C₁₁H₁₃BrO (P2₁, No. 4), neutral missing O atom (VO), O-rich conditions by ML-DFT-r2SCAN -> E_form 2.91 eV
IrO2 on ZnO(0001) by ML-r²SCAN with HSE06 band edges (remark: this method failed a lab check) -> Schottky barrier Φn 1.21 eV
Ca₀.₅Pb₀.₅ZrO₃/PbHfO₃ heterostructure, strained to CaTiO₃ (001) by an ML model of a dielectric-dependent hybrid with spin–orbit coupling (remark: this method failed a lab check) -> conduction band offset ΔEc (positive if lower in the first layer) -1.58 eV
Os3Ta on amorphous SiO2 by ML-DFT-r2SCAN (remark: a learned potential made the glass; this method failed a lab check) -> Φm,eff 4.35 eV
lithium hexafluoroantimonate (R3̄, No. 148), H interstitial (Hᵢ) by ML-r²SCAN with HSE06 band edges (remark: further charges may be stable) -> (-1/0) CTL above the VBM 6.20 eV
Sn(100)/α-In₂Se₃ monolayer (tetrahedral In down) contact by ML-r²SCAN+rVV10 -> energy per unit area to separate the interface into unrelaxed slabs 0.30 J m⁻²
(SiO2)0.67(SrO)0.266(Al2O3)0.064 glass by ML-DFT-r2SCAN (remark: a learned potential made the glass) -> ΔEf -3.07 eV atom⁻¹
CdMgSe (12.5% Cd)/InAsP (75% P) heterostructure, strained to In₀.₁₈₇₅Al₀.₈₁₂₅Sb (001) by ML-HSE06 with spin–orbit coupling (remark: this method failed a lab check) -> valence band offset ΔEv (positive if lower in the second layer) -1.27 eV
Rb₂Y₂Mg₅Te₉Se₄ (P1̄, No. 2) by ML-r²SCAN+rVV10 -> modulus of rigidity 13.9 GPa
La₃N₂O (P3̄m1, No. 164) by ML-DFT-r2SCAN -> enthalpy of formation -2.09 eV atom⁻¹
Si₀.₅₈Al₀.₂₂Sr₀.₂O₁.₆₉ glass by ML-r²SCAN+rVV10 (remark: a learned potential made the glass) -> modulus of elasticity in tension 69 GPa
RbCu4P2 (R-3m), (0001) surface by ML-DFT-r2SCAN -> surface energy σ 0.48 J m⁻²
Sc₆RuSn₂ (P6̄2m, No. 189) by ML-DFT-r2SCAN -> predicted energy band gap 0.00 eV
SrPd2Zn3 (C2/m) by ML-DFT-r2SCAN -> plasma frequency 4.38 eV
F-43m GaSb(110) on P-3m1 AgScSe2(10-12) by ML-r²SCAN+rVV10 (remark: this method failed a lab check) -> ideal work of separation (W_sep) 0.62 J m⁻²
Ni₃SnGe₂ (Cm, No. 8) by ML-DFT-r2SCAN -> modulus of rigidity 57 GPa
Na₆BaTi₈O₂₀ (R3̄, No. 148), neutral missing O atom (VO), O-rich conditions by ML-r²SCAN+U -> E_form 5.40 eV
c-BN(001) contacted by MoPt₂Si₃ by ML-r²SCAN with HSE06 band edges (remark: this method failed a lab check) -> Schottky barrier Φn 3.09 eV
Nb2Mo (I4/mmm), (114) surface by ML-DFT-r2SCAN -> work function Φ 3.82 eV
Nb₂CS₂/phosphorene monolayer contact by ML-r²SCAN+rVV10 -> energy per unit area to separate the interface into unrelaxed slabs 0.33 J m⁻²
ZnO₂H₂(001) (P2₁2₁2₁)/RbCl(100) (Fm3̄m) interface by ML-r²SCAN+rVV10 with HSE06 band edges -> valence band offset ΔEv (positive if lower in the substrate) 0.41 eV
barium iodate (P2₁/c, No. 14) by ML-DFT-r2SCAN -> electronic contribution to the dielectric constant from r2SCAN 3.49
Hf2Fe7W3O22 (Cmmm) by ML-DFT-HSE06 -> electronic dielectric constant 5.65
(111̄) ordered SiTe₀.₂₅Se₁.₇₅ surface (P2, No. 3) by ML-DFT-r2SCAN -> surface energy σ 0.38 J m⁻²